Machine-learning estimates, not calculations

[ML-HSE06] 4H-SiC, (B_Si–Li_i) defect complex: pair binding energy (B_Si^{-} + Li_i^{+} ⇌ (B_Si-Li_i)^{0}, > 0 is attractive) = 1.28 eV